| compound | theory | ideal work of separation (unrelaxed) [J/m2] |
|---|---|---|
| PtTe2 monolayer on a Rh(110) electrode | ML-r²SCAN+rVV10 | 2.3 |